Estimated by a model fitted to DFT

## zinc-blende BAs, N on As's site next to interstitial K
estimated HSE06 results
complex binding energy with E_F at the conduction band's bottom: 1.02 eV

## monoclinic ZrO2, Ag_Zr-Ga_Zr complex
surrogate HSE06 results
defect-pair binding energy for Ag_Zr(0) + Ga_Zr(-1) → Ag_Zr–Ga_Zr(-1): 0.93 eV

## tetragonal rutile SnO2, Nb at a site normally held by Sn in the first coordination shell of the Mo-on-Sn substitution
ML-predicted HSE06 results
neutral complex dissociation energy: 0.24 eV

## wurtzite AlN, Hf substituting for Al next to substitutional Sr on the Al sublattice
ML-predicted HSE06 results
complex binding energy for total charge +2: -0.08 eV

## 2H-WSe2, Mo on W's site next to Sb on W's site
ML-predicted HSE06 results
E_B (neutral): -0.09 eV

## 4H-SiC (P63mc), Be_Si-Sb_Si pair
ML-predicted HSE06 results
complex binding energy with E_F at mid-gap: 1.03 eV

## bixbyite Y2O3, extra, interstitial nickel atom beside a vacancy on the oxygen site
ML-estimated HSE06 results
binding energy of the complex formed via v_O(0) + Ni_i(-1) → v_O–Ni_i(-1): 0.96 eV

## Hf0.5Zr0.5O2 in hafnia's polar orthorhombic form, with Hf and Zr in alternate (001) planes, B on Hf's site next to B on Hf's site
estimated HSE06 results
binding energy (positive if they attract) (B_Hf(-1) + B_Hf(-1) → B_Hf–B_Hf(-2)): 0.53 eV

## wurtzite GaN, fluorine atom occupying a nitrogen site next to interstitial lithium
estimated HSE06 results
binding energy, neutral complex from neutral partners: 0.44 eV

## beta-Ga2O3 (C2/m), Cd_Ga-Ga_i complex
ML-predicted HSE06 results
binding energy of the 0 complex: 0.76 eV

## wurtzite ZnO (P63mc), Ca on Zn's site next to Li on Zn's site
surrogate HSE06 results
energy released by the reaction Ca_Zn(0) + Li_Zn(-1) → Ca_Zn–Li_Zn(-1): 0.02 eV

## θ-Al2O3, nearest-neighbour configuration of N substituting for O and an extra Na atom between lattice sites
ML-estimated HSE06 results
binding energy of the neutral pair: 4.73 eV

## monoclinic HfO2 (P21/c), Mo replacing a Hf atom next to a F interstitial
ML-estimated HSE06 results
binding energy for Mo_Hf(+2) + F_i(-1) → Mo_Hf–F_i(+1): 0.6 eV

## α-quartz SiO2, complex of Sr in place of one Si atom and Zn substituting for Si
estimated HSE06 results
binding energy associated with Sr_Si(0) + Zn_Si(-1) → Sr_Si–Zn_Si(-1): 2.08 eV

## c-In2O3, Br occupying one O site as a nearest neighbour of a single Zn atom replacing In
ML-estimated HSE06 results
charge-conserving binding energy for Br_O(+1) + Zn_In(+1) → Br_O–Zn_In(+2): 1.38 eV

## ZrSiO4 (I41/amd), Ca-on-Si substitution and the Ca-on-Si substitution side by side
ML-HSE06 results
binding energy (positive if they attract) (Fermi level at mid-gap): -1.15 eV

## SiGe, ordered as zinc blende (the real alloy is random), nearest-neighbor pair of a V_Ge vacancy and substitutional Pt on the Ge sublattice
surrogate HSE06 results
binding energy associated with Pt_Ge(0) + v_Ge(-1) → Pt_Ge–v_Ge(-1): 1.2 eV

## bixbyite Sc2O3, complex of Si in place of one Sc atom and a Zn atom occupying a Sc site
ML-estimated HSE06 results
binding energy (positive if they attract) (Si_Sc(+1) + Zn_Sc(0) → Si_Sc–Zn_Sc(+1)): 0.6 eV

## wurtzite BeO (P63mc), S on O's site next to a vacancy of O
estimated HSE06 results
neutral-state association energy: 0.47 eV

## sphalerite-type CdTe, defect pair of a vanadium interstitial defect and substitutional chlorine on the tellurium site
ML-predicted hybrid DFT (HSE06) results
binding energy (positive if they attract) (between neutral defects): 0.39 eV

## zinc-blende GaAs, Na-on-Ga substitution immediately neighbouring H at an interstitial site
surrogate HSE06 results
equilibrium binding energy at mid-gap: 1.3 eV

## diamond, nearest-neighbour pair of S at a site normally held by C and a single Cu interstitial
estimated HSE06 results
binding energy when E_F lies at mid-gap: 1.49 eV

## silicon, Al_Si-F_Si pair
ML-predicted HSE06 results
binding energy of the 0 complex: 1.87 eV

## zinc-blende ZnS, Ge occupying one Zn site in the first coordination shell of the C_i defect
estimated HSE06 results
binding energy (positive if they attract) (Ge_Zn(+1) + C_i(0) → Ge_Zn–C_i(+1)): 1.33 eV